Machine-learning estimates, not calculations

orthorhombic SrRuO3(100)/fcc Pb(110) interface / surrogate r²SCAN+rVV10 / work of separation: 1.17 J/m²
sillenite Bi12GeO20(110)/orthorhombic YAlO3(100) interface / surrogate r²SCAN+rVV10 / work of separation: 1.38 J/m²